Surrogate-model predictions

* Cu2O, N(i) [+3], cuprite: surrogate HSE06 activation energy for migration 0.88 eV
* silicon, N(Si) diffusing via V(Si) in the +1 charge state: ML-predicted HSE06 migration enthalpy 2.91 eV
* ZrSiO4, interstitially diffusing Sn in charge state +2, zircon-type: surrogate r2SCAN hopping barrier for long-range diffusion 0.72 eV
* SiC, Re on the Si site paired with a Si vacancy, q = 0, 4H: ML-predicted r2SCAN kinetic barrier to long-range diffusion 4.47 eV
* GeO2 (P3121), mobile interstitial Bi, q = +1, α-quartz: ML-predicted r2SCAN rate-limiting migration barrier 0.79 eV
* HfO2, interstitial Co atom in charge state +2, polar orthorhombic: ML-r2SCAN long-range migration barrier 2.63 eV
* orthorhombic YF3, +1 state of interstitially diffusing Br: surrogate r2SCAN activation energy for migration 0.81 eV
* InP, S_i(+2), zinc-blende: ML-HSE06 activation energy for migration 1.39 eV
* TiO2 (P42/mnm), Au migration by the interstitial mechanism, rutile, charge +2: estimated r2SCAN long-range migration barrier 0.69 eV
* Y2O3 (Ia-3), Mn migration by the vacancy mechanism, bixbyite, on Y's site, paired with a vacancy of Y, charge -1: estimated r2SCAN activation energy for migration 2.72 eV
* Cu (Fm-3m), vacancy-mediated zinc diffusion, fcc, on Cu's site, paired with a vacancy of Cu: ML-r2SCAN migration barrier 0.82 eV
* In0.5Ga0.5As, with In and Ga in alternate (001) planes (the real alloy is mostly random), +3 state of I_As bound to a nearest-neighbour As vacancy: ML-HSE06 long-range migration barrier 2.47 eV
* Ga2O3, Ta_int [+4], β-phase: ML-estimated r2SCAN long-range migration barrier 1.43 eV